Estimates for ideal, clean interfaces

- cubic GeTe(100) with a tetragonal Sr2ZnN2(001) overlayer: surrogate r2SCAN+rVV10 work of separation 0.6 J/m²
- orthorhombic Na3AgO2(001) with a tetragonal CoPt(100) overlayer: surrogate r2SCAN+rVV10 (remark: this method failed a lab check: work of separation) work of separation 1.4 J/m²